Estimates, from a fitted model

Recall: the ML-estimated energy gap of Ce1.8La0.2NCl3 [Pbcn] is 3.43 eV. Recall: the ML-estimated Debye temperature of W3Ga0.9In0.1Si2 is 422 K. Recall: the ML-estimated bulk modulus of Y2Tm2Si3O12 is 172 GPa. Recall: the ML-estimated Vickers hardness of CsKCoF5 is 1.6 GPa. Recall: the ML-estimated energy gap of Si0.95Ge0.05C [No. 160] is 2.83 eV. Recall: the ML-estimated lattice constant of Cd0.26Mg0.74TiO3 (R-3) is 5.571 ångströms. Recall: the ML-estimated high-frequency dielectric constant of Zn4SO7 is 3.31. Recall: the ML-estimated c-axis length of CeRh0.2Pd0.8Ga6 (space group P4/mmm) is 1.27 nm.